Surrogate-model predictions

Task: estimate the ML-predicted r2SCAN+rVV10 result for the tetragonal hafnium oxide (001)/PZT 50/50 (110) [perovskite (100)] interface.
Answer: W_sep 1.72 J/m^2